Machine-learning estimates for materials that may not exist:

According to ML-r²SCAN+rVV10 with HSE06 band edges, Zn(0001)/PbWO4(101) has an E_c − E_F at the interface of 1.79 eV.
At the ML-r²SCAN+rVV10 level, Si6H4N8O3 [C2/c] shows an effective hole mass of 3.3 m_0.
According to ML-r²SCAN+rVV10, Cs2AgTaTe4 [Fddd] (at 300 K) has a lattice thermal conductivity without isotope scattering of 0.37 W/m-K.
At the ML-r²SCAN+rVV10 level, Rh in dilute solid solution in Te [Cmce] shows an E_sol relative to the pure solute element of -0.44 eV.
At the ML-DFT (r2SCAN) level, InCu2Sc2 [P4/mbm] shows a plasma energy of 4.01 eV.
At the ML-DFT (r2SCAN) level, Au2SrF8 [I-42m] shows a modulus of rigidity of 10.1 GPa.
At the ML-r²SCAN+rVV10 level, VLi3S4 [C2] shows a formation energy from the elements of -1.24 eV per atom.
According to ML-DFT (r2SCAN), the (001) surface of Hf4TaC5 [I4/m] has a surface energy per unit area of 1.78 J m⁻².
At the ML-BEEF-vdW, on RPBE's structures level, Gd2SrO4 (10-1) [P21] shows an E_ads(O) from BEEF-vdW of 1.56 eV.
According to ML-DFT (r2SCAN), Bi2CuSc [P4/nmm] has an estimated E_g of 0.00 eV.
At the ML-DFT (r2SCAN) level, a-P79Cu12Ti9 (remark: a learned potential made the glass; the modulus is about 15% above a fully relaxed glass's) shows an elastic modulus (E) of 66 GPa.
According to ML-DFT (r2SCAN), SnSi (001) [P21/m] has an E_ads(O) from r2SCAN of -0.15 eV.
According to ML-r²SCAN+rVV10 with HSE06 band edges, Au on Na's site in Na3Tm2InSe6 [C2/m] (in the growth that favours it most) (remark: further charges may be stable) has a defect formation enthalpy with the Fermi energy at midgap of 0.73 eV.
According to ML-r²SCAN+rVV10, amorphous As50Ag5Se45 (remark: a learned potential made the glass) has a ΔE_f of 0.02 eV per atom.
At the ML-DFT (r2SCAN) level, In2Y5CaN2 [Imm2] shows a mean linear CTE at 300 K of 9.9 ×10⁻⁶ K⁻¹.
At the ML-r²SCAN with HSE06 band edges level, a substitutional gadolinium impurity at the sodium site (GdNa) in Cs9Na3Ni3H24Ir [P-1] (remark: further charges may be stable; 4f levels left out) shows an acceptor level (1−/0) above E_v of 2.38 eV.
According to ML-DFT (r2SCAN), Pd3AlNi4La2 [P4mm] has an estimated E_g of 0.00 eV.
According to ML-hybrid DFT (HSE06), a substitutional carbon impurity at the oxygen site (CO) in CaTe2O5 [P21/c] (remark: further charges may be stable) has an acceptor level (1−/0) above E_v of 3.24 eV.
According to ML-DFT (r2SCAN), amorphous Ti62Ni25Y13 (remark: a learned potential made the glass) has a dens. of 5.39 g/cm³.
At the ML-DFT (r2SCAN) level, Mg5OS4 [R-3m] shows an isotopically pure average lattice thermal conductivity at 300 K (r2SCAN, BTE) of 6.1 W/m-K.
According to ML-hybrid DFT (HSE06), SrCa11BiSb2Os2 [Imm2] has an estimated E_g of 0.00 eV.
According to ML-hybrid DFT (HSE06), La2Si2O7 [P-1] has an estimated E_g of 6.86 eV.
At the ML-DFT (r2SCAN) level, ZrO2 with a Hf3Ta metal gate, with 4.5 O/nm² at the interface (remark: a learned potential made the glass; this method failed a lab check) shows an effective work function of 3.60 eV.
According to ML-r²SCAN+rVV10, amorphous Si71Hf24Ba5 oxide (remark: a learned potential made the glass) has a ΔE_f of -3.15 eV per atom.
According to ML-r²SCAN with hybrid band edges, a SnTiO4 gate dielectric on 4H-SiC (remark: a learned potential made the glass; this method failed a lab check) has a conduction band step from 4H-SiC to SnTiO4 of -0.64 eV.
At the ML-r²SCAN+rVV10 level, AlSr3Sb3 [Pnma] shows a formation energy from the elements of -1.08 eV per atom.
According to ML-r²SCAN+rVV10, Ba2Li2KF7 [I4/mmm] has a conduction-band effective mass of 0.82 m_0.
According to ML-r²SCAN+rVV10, an InGaP2(112) [zincblende (110)]/Al5C3N(0001) stack (remark: this method failed a lab check) has an ideal work of separation (W_sep) of 0.51 J m⁻².
According to ML-HSE06+SOC, the Al0.5625In0.4375As/GaSb0.8125As0.1875 heterojunction, pseudomorphic on InAs(001) (remark: this method failed a lab check) has a conduction band step from In0.4375Al0.5625As to GaAs0.1875Sb0.8125 of 0.02 eV.
At the ML-r²SCAN with HSE06's shift level, amorphous Mo65Si21Sr14 oxide (remark: a learned potential made the glass; this method failed a lab check) shows an estimated Tauc band gap of 4.17 eV.
At the ML-HSE06+SOC level, the GaSb0.75As0.25/AlSb heterojunction, pseudomorphic on GaSb(001) (remark: this method failed a lab check) shows a valence band step from AlSb to GaAs0.25Sb0.75 of 0.40 eV.
According to ML-r²SCAN+rVV10, Hf3Si2HO3 [P-4m2] has a modulus of rigidity of 97 GPa.